Estimates from a network trained on simulations for real and hypothetical materials:

ML-r2SCAN+U predicts that Ti2Cr3Y3Ba2O15 (Cmmm) has an estimated slope of E_g versus the natural logarithm of volume of 1.75 eV.
ML-r2SCAN+rVV10 shifted to the HSE06 gap gives C16H17VO5 (P-1) a RI (long-wavelength limit) of 1.83.
ML-HSE06, of the electrons alone, at long wavelengths gives Ga2BaAs2O7 (Pnma) a RI of 1.74.
ML-r²SCAN gives In2V3Ta (C2/m) an intensity reflection coefficient at 633 nm of 54.6 %.
ML-r2SCAN+rVV10 predicts that Ag3FeAl2Te6 (P-1) has an estimated minimum direct band gap of 0.48 eV.
ML-r²SCAN predicts that CePH (P63/mmc) (at 300 K) has a lattice thermal diffusivity of 8.9 mm²/s.
ML-r²SCAN gives RhCoSb2 (Pmma) a VLT (10 nm film) of 30.9 %.
ML-r2SCAN+U gives FeZnC2O6 (C2/c) a vibrational free energy at 600 K of 9 meV per atom.
ML-r²SCAN gives LuMnO2 (P63/mmc) a highest longitudinal-optic (LO) polar mode frequency of 642 cm-1.
ML-r2SCAN+rVV10 predicts that C30H40S2 (P-1) has a crystal density of 1.31 g cm⁻³.
ML-r²SCAN gives the (1-10) surface of TlAlTiO5 (P1) an E − E_VBM of occupied surface states of 0.347 eV.
ML-r²SCAN gives Y4Zn10Ga3Cu3 (Cmmm) a Fermi-surface rms average of v_F of 5.29 ×10⁵ m/s.